crystal & space group & method & linear absorption coefficient (direct transitions, 589 nm) [per μm] \\
\hline
tetragonal Cs$_{2}$SH$_{2}$Se & P4$_{2}$/m, no. 84 & ML-r2SCAN+rVV10 shifted to the HSE06 gap & 0 \\
RbAg2CoV2O8 & P-3 & ML-r2SCAN+U shifted to the HSE06 gap & 0 \\
tetragonal Sm$_{2}$SrSe$_{4}$ & I$\bar{4}$2d, no. 122 & ML-r2SCAN+rVV10 shifted to the HSE06 gap & 0 \\
orthorhombic Bi$_{2}$TeS$_{2}$ & Pnma, no. 62 & ML-r2SCAN+rVV10 shifted to the HSE06 gap & 36 \\
monoclinic CaAu$_{2}$Cr$_{4}$O$_{16}$ & C2/m, no. 12 & ML-r2SCAN shifted to the HSE06 gap & 0 \\
monoclinic SnHgAg$_{2}$Se$_{3}$S & Cm, no. 8 & ML-r2SCAN+rVV10 shifted to the HSE06 gap & 15 \\
Ag2CuI2Cl & Cmc21 & ML-r2SCAN+rVV10 shifted to the HSE06 gap & 0 \\
orthorhombic InLuO$_{3}$ & Pnma, no. 62 & ML-r2SCAN+U shifted to the HSE06 gap & 0 \\